Output of a DFT surrogate for real and hypothetical materials (not calculations)

We ran ML-DFT (r2SCAN) on NbIn in I4/mmm and found that its total DOS at the Fermi energy is 0.558 per eV per atom.
When ordered CdSiAs$_{1.5}$P$_{0.5}$ in C2 is calculated with ML-r2SCAN+rVV10, the vib. free energy (1000 K) is -363 meV per atom.